Estimated by a model fitted to DFT

compound & theory & remark & interfacial work of separation [J m-2] \\
\hline
cubic TiRu (100)/cubic tantalum nitride (100) junction & ML-r2SCAN+rVV10 & - & 4.88 \\
tetragonal Nb$_{3}$Si$_{2}$ (110)/tetragonal CsAgO (110) junction & ML-r2SCAN+rVV10 & this method failed a lab check: work of separation & 1.62 \\
rhombohedral PdCoO$_{2}$ (01-15)/cubic sodium bromide (100) junction & ML-r2SCAN+rVV10 & this method failed a lab check: work of separation & 0.69 \\
fcc thorium (110)/tetragonal tin monoxide (001) junction & ML-r2SCAN+rVV10 & this method failed a lab check: work of separation & 1 \\
cubic iron(II,III) oxide (111)/orthorhombic SrCaGe (100) junction & ML-r2SCAN+rVV10 & this method failed a lab check: work of separation & 2.21 \\
titanium (0001) deposited on tantalum(V) nitride (011) & ML-r2SCAN+rVV10 & this method failed its lab check & 3.67 \\
hexagonal scandium diboride (11-20)/monoclinic Ag$_{2}$ZnSiO$_{4}$ (010) junction & ML-r2SCAN+rVV10 & this method failed a lab check: work of separation & 2.78 \\
titanium nitride (001) deposited on vanadium pentoxide (001) & ML-r2SCAN+rVV10 & this method failed a lab check: a work of adhesion's change between two substrates & 1.27 \\
I4/mcm Hf2Si(211) on P-3m1 HfTe2(0001) & ML-r2SCAN+rVV10 & - & 1.04 \\
rhombohedral nickel subsulfide (21-31)/CrB-type tantalum monoboride (001) junction & ML-r2SCAN+rVV10 & - & 2.72 \\
cubic LiZn (111)/orthorhombic Cu$_{2}$SnTe$_{3}$ (101) junction & ML-r2SCAN+rVV10 & - & 1.37 \\
sulvanite-type copper tantalum telluride (110)/rhombohedral sodium bifluoride (01-12) junction & ML-r2SCAN+rVV10 & - & 0.31 \\